Estimates, from a fitted model

For each compound: ML-estimated Debye temperature [kelvin]; ML-estimated Young modulus [GPa]; ML-estimated volume per atom [Å³/atom]
CeAgGa: 212, 75, 23
Na3VGa6O13: 405, 80, 13.0
LaNi3P: 310, 140, 15.2
Ti2TlCo2Se8: 210, 59, 22
MoPtSi: 360, 260, 14.2
BaP2Ru2: 322, 140, 19.7
Rb2Nd6Nb2Zn3O18: 389, 150, 14.0
Lu0.42Sc0.58MnSi: 404, 170, 16.6
Zr0.75Nb0.25As1.58Se0.39: 359, 170, 19.1
LuH3C7NO5: 300, 34, 11.4
LuOs3Si2: 323, 260, 15.3
AlLaSn: 357, 110, 26
Al7Rb2 (P-3m1): 319, 57, 25
B4Os: 664, 450, 8.0
MgNiSb: 349, 110, 18.5
C14 Laves phase ErRe2: 253, 180, 18.3
GaGeNa: 246, 50, 22
Ta0.77Ru1.23: 332, 250, 15.2
C4Ge2Mn17 (P21/m): 453, 200, 11.1
HInSe (Pmmn): 161, 25, 23
Al4Bi5Eu5: 173, 56, 31
RuGe2: 444, 220, 15.3
DyMn6Si6: 640, 290, 13.1
Ge0.1Ta0.9: 261, 220, 17.8
Ag2O4RbTa (P-42m): 194, 46, 17.4
Nb0.73Zr0.27: 226, 71, 19.4
PV2: 570, 290, 12.8
EuBiSTeO (P4/nmm): 184, 65, 24
LiPSe2: 230, 38, 21
Lu2Pt: 183, 80, 23
Cr3AsN0.94P0.06: 463, 240, 11.6
Ge3LaPt: 278, 130, 20